At the ML-r²SCAN+rVV10 with HSE06 band edges level, Os(0001) on LaInO3(010) (orthorhombic perovskite structure) shows an electron barrier of 1.8 eV.

According to ML-r²SCAN+rVV10 with HSE06 band edges, the interface between Ta(110) and YAlO3(010) has an electron barrier of 3.4 eV.

At the ML-r²SCAN+rVV10 with HSE06 band edges level, the interface between Pd(001) and diamond-type C(001) shows an electron barrier of 4.5 eV.

According to ML-r²SCAN+rVV10 with HSE06 band edges, the interface between Pb(001) and LaScO3(001) has an electron barrier of 2.5 eV.

According to ML-r²SCAN+rVV10 with HSE06 band edges, the interface between In(101) and MgWO4(010) has an electron barrier of 0.7 eV.

According to ML-r²SCAN+rVV10 with HSE06 band edges, the interface between Cu(111) and ZnTiO3(10−14) has an electron barrier of 1.4 eV.

According to ML-r²SCAN+rVV10 with HSE06 band edges, Pt3Sn(111) on HfGeO4(112) (scheelite structure) has an electron barrier of 3.3 eV.

At the ML-r²SCAN+rVV10 with HSE06 band edges level, the interface between Rh(111) and Zr-terminated CaZrO3(010) shows an electron barrier of 2.7 eV.

According to ML-r²SCAN+rVV10 with HSE06 band edges, the interface between Pt(001) and Bi2O3(−101) has an electron barrier of 1.9 eV.

At the ML-r²SCAN+rVV10 with HSE06 band edges level, Pb(001) on Y2Si2O7(110) (thortveitite structure) shows an electron barrier of 2.6 eV.

At the ML-r²SCAN+rVV10 with HSE06 band edges level, the interface between Cd(0001) and ZnAl2O4(001) shows an electron barrier of 2.3 eV.

At the ML-r²SCAN+rVV10 with HSE06 band edges level, Os(0001) on SiO2(100) (rutile structure) shows an electron barrier of 3.0 eV.